Approximate values: calculated results with some random noise added.

Modelling a nitrogen-on-oxygen substitution next to an aluminum-on-zinc substitution in indium gallium zinc oxide (InGaZnO4) (No. 10, ordered alloy phase) with approximate DFT (r2SCAN), one finds that the relative energy of the most stable configuration found at 5.02 Å separation (q = 0, closest pair set to zero) is about 0.73 eV.
For a gallium-on-silicon substitution next to a boron-on-silicon substitution in zinc-blende SiGe (ordered alloy phase) (remark: B_Si–Ga_Si(-2) can rearrange into a lower defect), we find the approximate DFT (r2SCAN) relative energy of the most stable configuration found at 5.55 Å separation (q = -2, closest pair set to zero) to be about -0.10 eV.
[approximate DFT (r2SCAN)] The relative energy of the most stable configuration found at 4.41 Å separation (q = +1, closest pair set to zero) for a missing oxygen atom next to an aluminum-on-germanium substitution in argutite (GeO2) is 0.25 eV.
In this work, the relative energy of the most stable configuration found at 4.03 Å separation (q = +3, closest pair set to zero) for Hf on In's site next to a vacancy of O in bixbyite In2O3 (Ia-3) at the approximate DFT (r2SCAN) level is -0.33 eV.
Evaluating the relative energy of the most stable configuration found at 5.67 Å separation (q = 0, closest pair set to zero) for a boron-on-gallium substitution next to a boron-on-gallium substitution in zinc-blende GaAs (No. 216) with approximate DFT (r2SCAN) gives about 0.0 eV.
We report the approximate DFT (r2SCAN) relative energy of the most stable configuration found at 4.04 Å separation (q = +1, closest pair set to zero) for a titanium-on-hafnium substitution next to a fluorine-on-oxygen substitution in hafnon (HfSiO4) as 0.21 eV.
